{"compound": "Ca4In3Hg4SbTe12", "space_group": "P21/c", "system": "Hg vacancy", "method": "ML-DD-RSH-CAM", "remark": "further charges may be stable", "transition level above valence band (0/-1) [eV]": 0.13}
{"compound": "NbMnFeAl intermetallic", "space_group": "#216", "method": "ML-r2SCAN meta-GGA", "formation energy [eV/atom]": -0.19}
{"compound": "La8AlGa3O18", "space_group": "P21/c", "system": "at 300 K", "method": "ML-r2SCAN meta-GGA", "isotopically pure lattice thermal conductivity [W/(m K)]": 1.81}
{"compound": "palladium tantalum sulfide (PdTa₃S₆)", "space_group": "#148", "method": "ML-r2SCAN meta-GGA", "plasma frequency [eV]": 2.22}
{"compound": "MoPd6Be", "space_group": "P4/mmm", "system": "(110) surface", "method": "ML-r2SCAN meta-GGA", "work function [eV]": 4.59}
{"compound": "W3Al on amorphous HfO2", "method": "ML-r2SCAN meta-GGA", "remark": "a learned potential made the glass", "unrelaxed work of separation [J/m²]": 2.55}
{"compound": "Ca₁₄MgAl intermetallic", "space_group": "#38", "method": "ML-r2SCAN meta-GGA", "plasma frequency [eV]": 2.33}
{"compound": "cubic pyrochlore Ta₂Ca₂O₇", "method": "ML-r2SCAN meta-GGA", "shear modulus [GPa]": 110}
{"compound": "barium indium tin phosphide (BaIn₂SnP₄)", "space_group": "#121", "system": "arsenic dopant on a tin site", "method": "ML-r2SCAN with HSE06 band edges", "remark": "further charges may be stable", "transition level above valence band (0/-1) [eV]": 1.10}
{"compound": "magnesium gallium aluminum oxide (Mg₂GaAlO₅)", "space_group": "#2", "system": "(100) surface plane", "method": "ML-r2SCAN meta-GGA", "surface energy [J/m2]": 1.05}
{"compound": "C₁₄H₁₅Ta₃O₅S₂", "space_group": "#1", "method": "ML-r2SCAN+rVV10", "estimated band gap [eV]": 2.50}
{"compound": "Cs₃SbTe₄", "space_group": "#161", "method": "ML-r2SCAN+rVV10", "shear modulus [GPa]": 4.47}
{"compound": "lithium magnesium indium sulfide (LiMg₂InS₄)", "space_group": "#10", "method": "ML-r2SCAN meta-GGA", "static dielectric constant": 19.8}
{"compound": "amorphous As17Sb32S35Se16", "method": "ML-r2SCAN+D3", "remark": "a learned potential made the glass", "formation energy [eV/atom]": -0.12}
{"compound": "glassy Hf₀.₆₂Ta₀.₃₂Ti₀.₀₆O₂.₁₆", "method": "ML-r2SCAN with HSE06's shift", "remark": "a learned potential made the glass; this method failed a lab check", "estimated Tauc gap [eV]": 4.65}
{"compound": "strontium lanthanum nickel oxide (Sr₉LaNi₅O₂₀)", "space_group": "#44", "method": "ML-r2SCAN meta-GGA", "estimated band gap [eV]": 0.00}